# ML estimates for known or invented materials (not calculations)

According to ML-DFT-r2SCAN, Ag2Pd2Ga3 (C2/m) has an elastic stiffness constant C$_{33}$ of 158 GPa. According to ML-DFT-r2SCAN, Sc$_3$Co (Cmcm) has an elastic stiffness constant C$_{33}$ of 105 GPa. According to ML-DFT-r2SCAN, SrYRhSi$_2$ (C2/m) has an elastic stiffness constant C$_{33}$ of 121 GPa. According to ML-DFT-r2SCAN, HfIn$_5$Mo$_4$ (P4/mmm) has an elastic stiffness constant C$_{33}$ of 176 GPa. At the ML-r2SCAN+rVV10 level, BaCaY4S8 (R3m) shows an elastic stiffness constant C$_{33}$ of 80 GPa. At the ML-DFT-r2SCAN level, Ti$_4$GaGe$_2$ (Cmcm) shows an elastic stiffness constant C$_{33}$ of 234 GPa. According to ML-DFT-r2SCAN, SrRh$_5$P$_2$ (Amm2) has an elastic stiffness constant C$_{33}$ of 249 GPa. At the ML-DFT-r2SCAN level, Ca$_4$Mg$_5$Zr (P4/mmm) shows an elastic stiffness constant C$_{33}$ of 44 GPa. At the ML-DFT-r2SCAN level, Ti$_3$RuIr (I4mm) shows an elastic stiffness constant C$_{33}$ of 335 GPa. At the ML-DFT-r2SCAN level, Y$_8$Ge$_5$Sb (I$\bar{4}$) shows an elastic stiffness constant C$_{33}$ of 131 GPa. According to ML-DFT-r2SCAN, Ca7Pt3 (P63mc) has an elastic stiffness constant C$_{33}$ of 55 GPa. At the ML-DFT-r2SCAN level, Pd$_4$Zn$_2$As (P4/mmm) shows an elastic stiffness constant C$_{33}$ of 180 GPa.